Surrogate-model predictions

{"formula": "orthorhombic CuSbS2 (100) deposited on emplectite BiCuS2 (100)", "xc": "surrogate r2SCAN+rVV10", "work of separation (WoS) [J m⁻²]": 0.68}
{"formula": "L12 NbIr3 (110) deposited on tetragonal Ga2AsP (112) [zincblende (110)]", "xc": "surrogate r2SCAN+rVV10", "remark": "this method failed a lab check: work of separation", "work of separation (WoS) [J m⁻²]": 3.69}